# Estimates from a network trained on simulations for possibly hypothetical materials (not simulated directly)

Calculations on a (1 1 1)-oriented surface of VMnPd2 (space group Fm-3m, #225) with ML-r²SCAN yield a surface energy of 1.8 J/m2. With ML-RPBE, we obtain for a (10-11)-oriented surface of Al2GaY3 (space group P-3m1, #164) an adsorption energy of O by RPBE of -2.4 eV.